According to ML-r2SCAN+rVV10, orthorhombic Ca3GeSe3Te (Pmn21, No. 31) has a ΔE_f of -1.7 eV atom⁻¹. According to an ML model of the study of adsorption in HSE06 (starting from r2SCAN's structures), the (10-10) surface of hexagonal TlCoAg (P-6m2, No. 187) has a CO adsorption energy (HSE06) of -1.0 eV. At the ML-r2SCAN+U level, rhombohedral EuMn(CO3)2 (R-3, No. 148) shows a hole eff. mass of 25 mₑ. At the ML-r2SCAN meta-GGA level, ScGeBS8 (Fddd) shows a G-modulus of 12 GPa.